Surrogate-model predictions

ML-estimated HSE06 run on indium gallium zinc oxide (P2/m), tantalum-on-gallium substitution adjacent to a barium-on-indium substitution, ordered alloy finished: association energy for Fermi energy at the conduction band edge (positive = bound) = 0.68 eV
ML-estimated HSE06 run on hexagonal La2O3 (P-3m1), Na on La's site next to Si on La's site finished: association energy for neutral pair from neutral constituents (positive = bound) = 4.01 eV